Estimates only: a machine-learned model predicted what each named method would give, and no value below is a calculation or measurement. Some random noise has been added.

The ML-predicted HSE06 hybrid DFT number for the E$_b$ (neutral defects, > 0 is attractive) of Ge-site P paired with interstitial Al in zinc-blende SiGe (F-43m, ordered alloy) is about 0.7 eV.
Turning to the Pt-Au pair (Pt_{Si}–Auᵢ) in diamond cubic Si, the ML-predicted HSE06 hybrid DFT binding energy for neutral pair from neutral constituents (energy released on pairing) amounts to 1.38 eV.
Estimated interstitial-to-cluster binding energy for an interstitial tantalum atom bound to a vacancy decorated with four In on adjacent substitutional sites in germanium (remark: all defects neutral) (ML-predicted HSE06 hybrid DFT): about 1.8 eV.
The entry for the nickel-indium pair (Ni_i–In_Ge) in zinc-blende SiGe (ordered alloy phase) records the ML-predicted HSE06 hybrid DFT binding energy (neutral defects, > 0 is attractive) as 1.55 eV.
This section concerns zinc at an interstitial site next to a substitutional niobium dopant (Zn_i–Nb_Ge) in α-germanium, whose binding energy of the complex (positive = bound) for neutral pair from neutral constituents in ML-predicted HSE06 hybrid DFT is about 1.5 eV.
The pairing energy (energy released on pairing) for neutral defects for an antimony–tantalum defect pair (Sb<sub>Si</sub>–Ta<sub>i</sub>) in zinc-blende Si<sub>0.5</sub>Ge<sub>0.5</sub> (atomically ordered alloy), according to ML-predicted HSE06 hybrid DFT, is 0.4 eV.
For a defect pair of substitutional vanadium on the Ge site and interstitial Pd in zinc-blende SiGe (an ordered alloy), the binding energy (neutral defects, energy cost of separating the pair) at the ML-predicted HSE06 hybrid DFT level of theory is 0.92 eV.
For the pairing energy (neutral pair from neutral constituents, energy released on pairing) for a substitutional B impurity complexed with the Pt interstitial in silicon, the ML-predicted HSE06 hybrid DFT value is 1.3 eV.
The ML-predicted HSE06 hybrid DFT prediction for the binding energy (positive if they attract) (between neutral defects) of the Cr–B complex (Cr_{Ge}–B_{i}) in Ge is 2.32 eV.
The binding energy E_b for neutral defects (positive means attraction) obtained with ML-predicted HSE06 hybrid DFT for a pair made of the Sc interstitial and the Li interstitial (Sc_i–Li_i) in zinc-blende Si0.5Ge0.5 (ordered arrangement of the alloy atoms) is 0.5 eV.
For the binding energy of the added interstitial of copper at an interstitial site added to a cluster of one Se substituted next to a vacancy in α-germanium (remark: all defects neutral), ML-predicted HSE06 hybrid DFT yields 3.0 eV.
The ML-predicted HSE06 hybrid DFT data give the pairing energy (positive means attraction) for neutral defects for the F–S complex (F_Si–S_Ge) in zinc blende SiGe (ordered mixed crystal) as 2.18 eV.
ML-predicted HSE06 hybrid DFT | the Re–S complex (Re_Ge–Sᵢ) in zinc-blende Si₀.₅Ge₀.₅ (ordered alloy structure) | pair binding energy for neutral defects (isolated defects minus complex) | 0.70 eV
This section concerns a vacancy with two Ga on neighbouring lattice sites in Si (elemental silicon) with ruthenium at an interstitial site attached (remark: all defects neutral), whose interstitial trapping energy in ML-predicted HSE06 hybrid DFT is about 2.9 eV.
Modelling a vanadium interstitial defect neighboring a substitutional Fe impurity in diamond-cubic germanium with ML-predicted HSE06 hybrid DFT, one finds that the binding energy of the complex (neutral defects, isolated defects minus complex) is 2.7 eV.
Entry for V_Si-Ag_Ge in zinc-blende Si₀.₅Ge₀.₅ (alloy in an ordered configuration): ML-predicted HSE06 hybrid DFT binding energy Eb for neutral pair from neutral constituents (isolated defects minus complex) = 2.2 eV.
In ML-predicted HSE06 hybrid DFT, the binding energy E_b (positive = bound) for neutral defects associated with Li on Si's site next to Mg on Si's site in diamond cubic Si (Fd-3m) is 2.40 eV.
